Values estimated by a neural network for real and hypothetical materials:

scandium monosilicide (010) (Cmcm)/Bi₂Te₂S(0001) (R3̄m) / ML-r2SCAN+rVV10 with HSE06 band edges (remark: this method failed a lab check) / ΦBp: 1.16 eV
C2 La1 O6 Rb1 (C2/c) / ML-r2SCAN shifted to the HSE06 gap / Abbe number (νd): 57.9
S1 Te1 Zr1 (F4̄3m) / ML-HSE / estimated direct band gap: 0.52 eV
tungsten(110)–scandium oxide (110) (bixbyite structure) interface / ML-r2SCAN+rVV10 / separation between the metal and substrate slabs: 1.82 Å
C₁₂H₈MgN₁₀S₂ (Aea2) / ML-r2SCAN+rVV10 / longitudinal sound velocity vL: 4.33 km/s
Hf1 Te1 Ti2 (Cmcm) / ML-r²SCAN / universal elastic anisotropy index: 1.85
Ag2 Ga3 Ru1 (P6₃/mmc) / ML-r²SCAN / energy of the lowest plasmon mode: 13.9 eV
Bi2 In4 S9 (P2₁/m) / ML-r2SCAN+rVV10 shifted to the HSE06 gap / Δn at 589 nm: 0.134
Ba1 Mg1 Sr3 (C2/m) / ML-r²SCAN / reflectance (λ = 650 nm): 65.5 %
C1 Na2 O1 Y4 (P2/m) / ML-r²SCAN / reflectance (λ = 633 nm): 45.2 %
F1 In3 O4 (Cc) / ML-r²SCAN / elastic stiffness C13: 110 GPa
Ca4 N2 Na1 Zn1 (Amm2) / ML-r²SCAN / g(EF): 0.234 per eV per atom